Crystal, Symmetry, Functional, Phonon-limited resistivity at 300 K [μΩ cm]
Mg24Sc4Sn3Sb3, R3m, ML-GGA-PBEsol, 37.7
protactinium germanide (PaGe3), Pm-3m, ML-PBEsol with spin–orbit coupling, 17.6
scandium niobium sulfide (Sc24NbS4), P-62m, ML-PBEsol with spin–orbit coupling, 202
Nb3C4, Immm, ML-r²SCAN, 29.0
lanthanum rhodium palladium silicide (LaRhPdSi2), I-4m2, ML-r²SCAN, 29.8
tin niobium oxide (Sn2Nb5O12), P-1, ML-GGA-PBEsol, 111
Y-Au compound YAu2, I4/mmm, ML-r²SCAN, 10.2
RhTaC2, R-3m, ML-r²SCAN, 33.4
Ba7YMg4Ge7As7Pd14, P2/m, ML-r²SCAN, 56
LaZn2Rh3, P-3m1, ML-r²SCAN, 23.3
iridium oxide (Ir9O), P2_1/m, ML-r²SCAN, 14.5
Ba-Mg-Sn compound BaMgSn, R3m, ML-PBEsol with spin–orbit coupling, 87
Ta4Mn2N, Fd-3m, ML-GGA-PBEsol, 150
Ru-Rh-Be-Al compound RuRh3Be16Al4, P-43m, ML-GGA-PBEsol, 19.1
Li2La2Ce2Si3Ni3H18, P-1, ML-GGA-PBEsol, 77
calcium zirconium oxide (CaZrO), P-42_1m, ML-r²SCAN, 44.5
copper platinum oxide (CuPtO2), R-3m, ML-r²SCAN, 9.2
Ag7Ni2Te12, Fddd, ML-r²SCAN, 108
Ca-Mn-Sn-Pd compound Ca2MnSnPd7, Pc, ML-GGA-PBEsol, 22.5
La-Pd compound LaPd, Pm-3m, ML-r²SCAN, 23.0
Ac-Mn-Ga compound AcMn3Ga2, P6/mmm, ML-r²SCAN, 60
erbium ruthenium carbide (ErRu3C), Pm-3m, ML-r²SCAN, 12.2
Zr5Mg3, P63/mcm, ML-r²SCAN, 114
Y3CuAs6Pt3, Immm, ML-r²SCAN, 57